Rh$_{3}$Se$_{8}$ on AlGaSb$_{2}$(001) by ML-r2SCAN → areal energy density of the interface 0.2 J/m2
PtSn$_{2}$ on AlAs(001) by ML-r2SCAN → areal energy density of the interface 0.8 J/m2
Sr$_{5}$Si$_{3}$ on Ga$_{2}$AsSb(110) by ML-r2SCAN → areal energy density of the interface -0.6 J/m2
Hf3Si2 on GaN(000-1) by ML-r2SCAN → areal energy density of the interface 0.0 J/m2
Pd$_{5}$In$_{3}$ on Ge(111) by ML-r2SCAN → areal energy density of the interface 0.4 J/m2
Ti$_{3}$Ga on ZnO(0001) by ML-r2SCAN → areal energy density of the interface -5.0 J/m2
MoN on 6H-SiC(000$\bar{1}$) by ML-r2SCAN → areal energy density of the interface -2.8 J/m2
Sb on GaP(001) by ML-r2SCAN → areal energy density of the interface 0.7 J/m2
TaPd3 on AlAs(001) by ML-r2SCAN → areal energy density of the interface 0.6 J/m2
Zr$_{5}$Si$_{3}$ on BP(110) by ML-r2SCAN → areal energy density of the interface 1.0 J/m2
TaSn$_{2}$ on AlGaSb$_{2}$(110) by ML-r2SCAN → areal energy density of the interface 0.9 J/m2
ZrB$_{12}$ on GaSb(100) by ML-r2SCAN → areal energy density of the interface 1.4 J/m2
HfGe on InAs(110) by ML-r2SCAN → areal energy density of the interface 0.6 J/m2
Tm on AlP(001) by ML-r2SCAN → areal energy density of the interface -1.8 J/m2
LaSi on GaN(10$\bar{1}$0) by ML-r2SCAN → areal energy density of the interface 0.5 J/m2
PdTe2 on BAs(001) by ML-r2SCAN → areal energy density of the interface 0.6 J/m2